| Compound | Space group | Case | Method | Remark | Transition level above valence band (0/-1) [eV] |
|---|---|---|---|---|---|
| Ga2S3 | Cm | Fe_Ga | ML-PBE0 | further charges may be stable | 1.2 |
| Sr2GaRhO5 | Cmc21 | O_i | ML-r²SCAN with HSE06 band edges | further charges may be stable | 1.6 |
| AgMg2AlSe4 | I-42m | V_Al | ML-r²SCAN+rVV10 with HSE06 band edges | further charges may be stable | 1.3 |
| CsSbTeO6 | Imma | Nb_Te | ML-r²SCAN with HSE06 band edges | further charges may be stable | 1.1 |
| β-BeO | - | Li_Be | ML-r²SCAN with HSE06 band edges | further charges may be stable | 1.8 |
| Ba2MgBi2 | Cmc21 | vanadium-on-Mg substitution | ML-HSE06 | further charges may be stable | 0.9 |
| C3H10CdNO7P | Cc | C vacancy | ML-r²SCAN+rVV10 with HSE06 band edges | further charges may be stable | 4.3 |
| AlTaO4 | C2/m | V_O | ML-r²SCAN with HSE06 band edges | further charges may be stable | 5.1 |